Properties predicted by machine learning for real and hypothetical materials (not calculations).

Formula & Method & Remark & Work of separation [J/m²] \\
\hline
Cu3Au (111)–rock salt-type NaF (110) interface & ML-r²SCAN+rVV10 & this method failed a lab check & 0.6 \\
Ru (0001)–C40-type NbSi2 (11−21) interface & ML-r²SCAN+rVV10 & this method failed a lab check & 4.8 \\
W(110) on MgF2(100) (rutile structure) & ML-r²SCAN+rVV10 & this method failed a lab check & 0.6 \\
CuAu (101)–rock salt-type ZrC (001) interface & ML-r²SCAN+rVV10 & this method failed a lab check & 2.2 \\
Rh (111)–rock salt-type VC (110) interface & ML-r²SCAN+rVV10 & this method failed a lab check & 5.2 \\
TiN (001)–orthorhombic perovskite-type LaInO3 (100) interface & ML-r²SCAN+rVV10 & this method failed a lab check & 1.9 \\
CuPd (110)–TiAl-terminated antiperovskite-type Ti3AlN (001) interface & ML-r²SCAN+rVV10 & this method failed a lab check & 3.9 \\
Al (001)–zircon-type ZrSiO4 (101) interface & ML-r²SCAN+rVV10 & this method failed a lab check & 1.2 \\